Predictions of a model fitted to DFT for real and hypothetical materials

Crystal	Space group	Theory	Static dielectric constant κ
rhombohedral Cd2ClI3	R-3m, #166	ML-r2SCAN+U+rVV10 and HSE06	8.6
rhombohedral Ba2GaO6Ta	R-3m, #166	ML-r2SCAN	27.3
rhombohedral In2Na4Te3	R-3m, #166	ML-r2SCAN and r2SCAN+rVV10	19.3
monoclinic Ba2BrP7	P21/m, #11	ML-r2SCAN and r2SCAN+rVV10	11.3
Ge4Te3S	P-1	ML-r2SCAN and r2SCAN+rVV10	39.6
tetragonal Ag2BaSiTe4	I-4, #82	ML-r2SCAN+rVV10	13.3
orthorhombic MgS4Sc2	Imma, #74	ML-r2SCAN and r2SCAN+rVV10	14.6
monoclinic FeNb2RuSb2	Pm, #6	ML-r2SCAN	38.2
monoclinic CoO6Si2Sr	C2/c, #15	ML-r2SCAN+U, with HSE06's ε∞	8.3
cubic Al4P3Sb	P-43m, #215	ML-r2SCAN and r2SCAN+rVV10	10.4
Na2W2O7	C2	ML-r2SCANh	14.1
Ti12Cu3NiO28	P-1	ML-r2SCAN, with HSE06's ε∞	42.5
hexagonal B4Cd3O12Pb3	P63/m, #176	ML-PBE0	14.3
orthorhombic O6RaTa2	Pbcn, #60	ML-r2SCAN	20.5
Mg2TeS	I-42d	ML-HSEsol	7.0
BaSrLuAl5O11	Imm2	ML-r2SCAN	10.5